ML estimates for possibly hypothetical materials (not first-principles results)

ML-r²SCAN predicts that a PdH contact to AlN(000-1) has an interface energy of 0.92 J/m².
ML-r²SCAN predicts that a Pt2Sn3 contact to Ge(001) has an interface energy of 0.68 J/m².
ML-r²SCAN predicts that a CoGa contact to InP(001) has an interface energy of 0.76 J/m².
ML-r²SCAN predicts that an IrSn2 contact to Cd2SeTe(110) has an interface energy of 0.80 J/m².
ML-r²SCAN predicts that a CaAu5 contact to AlGaN2(0001) has an interface energy of 0.76 J/m².
ML-r²SCAN gives a BaSi6 contact to GaP(001) an interface energy of -0.40 J/m².
ML-r²SCAN gives an Yb3Ge5 contact to AlGaAs2(110) an interface energy of 0.09 J/m².
ML-r²SCAN gives TiRe on F-terminated diamond(110) an interface energy of -3.79 J/m².
ML-r²SCAN gives V on AlGaN2(0001) an interface energy of -0.76 J/m².
ML-r²SCAN gives a ScPd contact to Si(110) an interface energy of 0.25 J/m².
ML-r²SCAN predicts that a Ni2Ga3 contact to InAlP2(110) has an interface energy of 1.06 J/m².
ML-r²SCAN predicts that a ScIn3 contact to InAlP2(001) has an interface energy of 0.16 J/m².